Estimates for ideal, clean interfaces

| crystal | theory | work of separation [J/m²] |
|---|---|---|
| NaYS2(10-14)/ZnSe(110) | estimated r²SCAN+rVV10 | 0.56 |